{"compound": "C5H8O4", "space_group": "C2/c, No. 15", "method": "ML-DFT-r2SCAN", "ε(0)": 3.8}
{"compound": "SrAgBiSe3", "space_group": "P21/m", "method": "ML-r2SCAN and r2SCAN+rVV10", "ε(0)": 34}
{"compound": "ZrSb(NbO4)3", "space_group": "R3c, No. 161", "method": "ML-DFT-r2SCAN", "ε(0)": 24}
{"compound": "Cd4MnIn2Te8", "space_group": "I-4m2, No. 119", "method": "ML-r2SCAN and r2SCAN+rVV10", "ε(0)": 11}
{"compound": "MgAl2S4", "space_group": "Fddd, No. 70", "method": "ML-DFT-r2SCAN", "ε(0)": 8}
{"compound": "K2Mg2Si2O7", "space_group": "P-31m, No. 162", "method": "ML-DFT-r2SCAN", "ε(0)": 8}
{"compound": "Sc3GaO6", "space_group": "R-3, No. 148", "method": "ML-r2SCAN0", "ε(0)": 13}
{"compound": "NaGaTe2", "space_group": "I4/mcm, No. 140", "method": "ML-DFT-r2SCAN", "ε(0)": 18}